Properties predicted by machine learning for materials that may not exist (not calculations)

Crystal; Space group; Method; Vibrational Helmholtz energy A_vib at 1000 K [meV atom⁻¹]
WHfO4; C2/m, #12; ML-r2SCAN+U; -214